| Formula | Theory | Result |
|---|---|---|
| tetragonal TaAs(101) on top of MAX-phase Ti$_{2}$GaN(10$\bar{1}$0) | ML-r²SCAN+rVV10 | work function difference (TaAs minus Ti$_{2}$GaN) 0.75 eV |
| P4/nmm HfSiS(001) on P42/mnm IrO2(100) | ML-r²SCAN+rVV10 | work function difference (HfSiS minus IrO$_{2}$) -1.52 eV |
| I4/mmm In(101) on I4/m Nb5Te4(110) | ML-r²SCAN+rVV10 | work function difference (In minus Nb$_{5}$Te$_{4}$) 0.06 eV |
| ε-Cu$_{15}$Si$_{4}$(100) on top of cubic YZn(100) | ML-r²SCAN+rVV10 | work function difference (Cu$_{15}$Si$_{4}$ minus YZn) 0.93 eV |